Note: every value here is a machine-learned estimate of the named method's result; none was calculated or measured. Some random noise has been added.

[ML-predicted HSE06] The defect-defect binding energy for H at an interstitial site in the first coordination shell of Cu at an interstitial site in zinc-blende GaSb (remark: all defects neutral) is 1.28 eV.
Result for interstitial N at the interface of Ge(001) with an overlayer of Nb5Si3 (remark: an idealized interface), ML-predicted r2SCAN level, segregation energy per atom (most stable interface position minus a position inside the semiconductor): -1.4 eV.
Note on a film of Pt(111) on α-cristobalite-type SiO2(001) with Mg at a dose of 1.0e15 cm^-2 at the interface (remark: this method failed a lab check: a work of adhesion's change between two substrates): work of separation after relaxation with ML-predicted r2SCAN+rVV10 is 2.5 J/m2.
ML-predicted r2SCAN+rVV10 film-substrate work of separation (including relaxation, with the impurity remaining on the surface where it is more stable) for Zn(0001) on rutile-type TiO2(110) with 10.5 Cl atoms per square nanometre where the two meet (remark: this method failed a lab check: a work of adhesion's change between two substrates): 0.6 J/m2.
For a system consisting of Ge substituting for Si sitting between the Lu film and the Si(111) surface (remark: an idealized interface), the ML-predicted r2SCAN dopant segregation energy (best interface site relative to the semiconductor interior, negative if the interface is preferred) is -0.34 eV.
For a pair of adjacent defects in bixbyite Y2O3 comprising a single Pd atom replacing Y and the C-on-Y substitution, we find the ML-predicted HSE06 binding energy (separated minus paired, all defects neutral) to be about 2.68 eV.
For monolayer WS2 with a single B adatom sitting right next to a single Cr atom replacing W, ML-predicted HSE06 gives the neutral-pair binding energy (positive when the pair is more stable than its separate neutral parts) as 2.55 eV.
For the best-site segregation energy (interface minus semiconductor interior) of the F interstitial at an interface site in the amorphous TiO2/Si(001) stack (remark: an idealized interface; a learned potential made the glass), ML-predicted r2SCAN yields -1.75 eV.
